Formula	Symmetry	Functional	Largest squared electromechanical coupling coefficient for thickness vibration [%]
rhombohedral ammonium beryllium borate fluoride	R3	ML-r2SCAN+rVV10 and r2SCAN	4.14
trigonal ordered Mg₀.₈Zn₀.₂Se	P3m1	ML-r2SCAN+rVV10 and r2SCAN	3.23
tetragonal MgSnO₂S	P4mm	ML-DFT-r2SCAN	3.97
hexagonal potassium calcium tantalum oxide KCaTa₃O₉	P6̄c2	ML-DFT-r2SCAN	0.05
rhombohedral AuBP₂S₆	R3	ML-r2SCAN+rVV10 and r2SCAN	0.47
tetragonal Ba₃Sn₉Al₄O₁₆F₄	P422	ML-DFT-r2SCAN	0.12
orthorhombic lanthanum hafnium nitride LaHf₃N₅	P2₁2₁2₁	ML-DFT-r2SCAN	0.43
Ba6Ca2U3PbS18	P1	ML-r2SCAN+rVV10 and r2SCAN	0.99
triclinic Ag₂CdZn₃Ga₂Te₈	P1	ML-DFT-r2SCAN	0.05
trigonal BiAlTeO₆	P312	ML-DFT-r2SCAN	0.05
rhombohedral BaGa₂As₂O₇	R32	ML-DFT-r2SCAN	0.24
tetragonal MgZnGe₂As₄	I4̄	ML-DFT-r2SCAN	0.00
melilite-type Ba₂CdGe₂O₇	-	ML-DFT-r2SCAN	0.09
orthorhombic calcium titanium tin sulfide Ca₉Ti₂Sn₄S₂₁	Cmc2₁	ML-DFT-r2SCAN	1.63
monoclinic YSb₃O₉	Cc	ML-DFT-r2SCAN	0.64
tetragonal Ca₄TeP₂Se₅S	I4̄2d	ML-DFT-r2SCAN	1.18
orthorhombic iridium tin selenide IrSnSe	Pca2₁	ML-DFT-r2SCAN	0.11
orthorhombic CaYSiAg₃Se₆	I222	ML-DFT-r2SCAN	2.46
ZrScTi2V8O24	P1	ML-r2SCAN+U and HSE06	0.87
tetragonal holmium silver telluride HoAgTe₂	P4̄2₁m	ML-r2SCAN+rVV10 and r2SCAN	0.66
hexagonal potassium lutetium fluoride KLu₃F₁₀	P6₃mc	ML-r2SCAN+rVV10 and r2SCAN	2.16
GeSbCl	P21	ML-r2SCAN+rVV10 and r2SCAN	2.33
ZnB2Se4	I-4	ML-r2SCAN+rVV10 and r2SCAN	0.12
monoclinic Pb₃SrMg₂Si₄O₁₄	Cm	ML-DFT-r2SCAN	1.36